According to ML-r2SCAN+rVV10, amorphous As$_{3}$Te$_{39}$S$_{58}$ (at.%) (remark: a learned potential made the glass) has a density of 3.90 g/cm^3. At the ML-r2SCAN+rVV10 level, amorphous Sn37In35Zn17Ga11 oxide (remark: a learned potential made the glass) shows a density of 6.48 g/cm^3. According to ML-r2SCAN+rVV10, amorphous HfO$_{2}$–ZrO$_{2}$–SiO$_{2}$ (52 mol% HfO$_{2}$, 28 mol% ZrO$_{2}$, 20 mol% SiO$_{2}$) (remark: a learned potential made the glass) has a density of 6.92 g/cm^3. According to ML-r2SCAN+rVV10, amorphous Nb58Te42 oxide (remark: a learned potential made the glass) has a density of 4.83 g/cm^3. According to ML-r2SCAN+rVV10, amorphous ZnO–SnO$_{2}$–Ga$_{2}$O$_{3}$–Al$_{2}$O$_{3}$ (40.5 mol% ZnO, 36.8 mol% SnO$_{2}$, 13.5 mol% Ga$_{2}$O$_{3}$, 9.2 mol% Al$_{2}$O$_{3}$) (remark: a learned potential made the glass) has a density of 5.58 g/cm^3. At the ML-r2SCAN+rVV10 level, amorphous W62Si38 oxide (remark: a learned potential made the glass) shows a density of 4.40 g/cm^3. At the ML-r2SCAN+rVV10 level, amorphous Ge$_{21}$Sb$_{51}$Te$_{23}$S$_{5}$ (at.%) (remark: a learned potential made the glass) shows a density of 5.77 g/cm^3. At the ML-r2SCAN+rVV10 level, amorphous SiO$_{2}$–Al$_{2}$O$_{3}$–HfO$_{2}$ (59 mol% SiO$_{2}$, 20.5 mol% Al$_{2}$O$_{3}$, 20.5 mol% HfO$_{2}$) (remark: a learned potential made the glass) shows a density of 3.70 g/cm^3. According to ML-r2SCAN+rVV10, amorphous As13Sn20Ge11Se56 (remark: a learned potential made the glass) has a density of 4.92 g/cm^3. According to ML-r2SCAN+rVV10, amorphous Ga$_{47}$Te$_{22}$Se$_{18}$S$_{13}$ (at.%) (remark: a learned potential made the glass) has a density of 4.87 g/cm^3. According to ML-r2SCAN+rVV10, amorphous HfO$_{2}$–SnO$_{2}$–La$_{2}$O$_{3}$–Ta$_{2}$O$_{5}$ (58.1 mol% HfO$_{2}$, 34.4 mol% SnO$_{2}$, 4.3 mol% La$_{2}$O$_{3}$, 3.2 mol% Ta$_{2}$O$_{5}$) (remark: a learned potential made the glass) has a density of 8.14 g/cm^3. According to ML-r2SCAN+rVV10, amorphous Hf$_{0.39}$Al$_{0.33}$Zr$_{0.21}$Y$_{0.07}$O$_{0.79}$N$_{0.67}$ (remark: a learned potential made the glass) has a density of 6.78 g/cm^3. According to ML-r2SCAN+rVV10, amorphous Y60Sb30P10 oxide (remark: a learned potential made the glass) has a density of 5.22 g/cm^3. According to ML-r2SCAN+rVV10, amorphous Fe61P27Hf12 oxide (remark: a learned potential made the glass) has a density of 4.74 g/cm^3. At the ML-r2SCAN+rVV10 level, amorphous SiO$_{2}$–Bi$_{2}$O$_{3}$–TiO$_{2}$ (89.9 mol% SiO$_{2}$, 5.8 mol% Bi$_{2}$O$_{3}$, 4.2 mol% TiO$_{2}$) (remark: a learned potential made the glass) shows a density of 2.89 g/cm^3. According to ML-r2SCAN+rVV10, amorphous TiO$_{2}$–Al$_{2}$O$_{3}$–Ta$_{2}$O$_{5}$ (88.9 mol% TiO$_{2}$, 8.3 mol% Al$_{2}$O$_{3}$, 2.8 mol% Ta$_{2}$O$_{5}$) (remark: a learned potential made the glass) has a density of 4.11 g/cm^3. According to ML-r2SCAN, amorphous Fe75Mg7Ga14Zr4 (remark: a learned potential made the glass) has a density of 7.11 g/cm^3. At the ML-r2SCAN+rVV10 level, amorphous Hf39Al28Mg21W12 oxide (remark: a learned potential made the glass) shows a density of 6.53 g/cm^3. At the ML-r2SCAN+rVV10 level, amorphous Al$_{2}$O$_{3}$–SiO$_{2}$–CaO (40.8 mol% Al$_{2}$O$_{3}$, 32.4 mol% SiO$_{2}$, 26.8 mol% CaO) (remark: a learned potential made the glass) shows a density of 2.85 g/cm^3. According to ML-r2SCAN+rVV10, amorphous Si$_{0.57}$Nb$_{0.43}$O$_{0.99}$N$_{0.81}$ (remark: a learned potential made the glass) has a density of 3.87 g/cm^3. At the ML-r2SCAN+rVV10 level, amorphous Si$_{0.72}$Zr$_{0.21}$Al$_{0.07}$O$_{0.57}$N$_{0.93}$ (remark: a learned potential made the glass) shows a density of 3.50 g/cm^3. At the ML-r2SCAN+rVV10 level, amorphous Hf45Zr37Pt18 oxynitride with 35% N (remark: a learned potential made the glass) shows a density of 8.30 g/cm^3. According to ML-r2SCAN+rVV10, amorphous HfO$_{2}$–SiO$_{2}$–Ta$_{2}$O$_{5}$ (67.4 mol% HfO$_{2}$, 29 mol% SiO$_{2}$, 3.6 mol% Ta$_{2}$O$_{5}$) (remark: a learned potential made the glass) has a density of 7.22 g/cm^3. According to ML-r2SCAN+rVV10, amorphous Si$_{0.57}$B$_{0.27}$La$_{0.16}$O$_{0.8}$N$_{0.66}$ (remark: a learned potential made the glass) has a density of 3.33 g/cm^3.